| Crystal | Space group | System | Functional | k<sub>L</sub> (no isotope scattering) [W/(m K)] |
|---|---|---|---|---|
| AgAl<sub>2</sub>F<sub>7</sub> | Imma, no. 74 | at T = 300 K | ML-r2SCAN | 2.48 |